Properties predicted by machine learning (not calculations):

With ML-r2SCAN meta-GGA, we obtain for TiHf$_{3}$ (space group P6$_{3}$/mmc) a 450 nm reflectance of 57.6 %.
Calculations on Sr$_{2}$Pd$_{3}$Fe$_{5}$ (space group P$\bar{4}$m2) with ML-r2SCAN meta-GGA yield a 450 nm reflectance of 50.0 %.